Ba6AuP2N (P21/c, monoclinic) | ML-r2SCAN meta-GGA | intrinsic resistivity at 300 K 199 μΩ·cm